It is well established that the ML-estimated static dielectric constant ε(0) of Ba2InNbLa0.027Y0.009O6.054 is 66.

OK so Ca2YO5 has an ML-estimated static dielectric constant of 13.1.